ML-DFT (r2SCAN) gives Ge4LaSb12 (No. 204) an elastic anisotropy index Aᵁ of 0.71.
ML-DFT (r2SCAN) predicts that CuGeZn (No. 129) has a v_m of 2.42 km s⁻¹.